Estimated by a model fitted to DFT

4H-SiC, Ge_Si-Pt_C pair / ML-estimated HSE06 / binding energy (positive if they attract) (between neutral defects): 0.18 eV
polar orthorhombic HfO2, Zr-on-Hf substitution as a nearest neighbour of the H interstitial / ML-predicted HSE06 (remark: shallow levels aren't counted) / thermodynamic charge transition level (+1/-1) from the valence band: 3.99 eV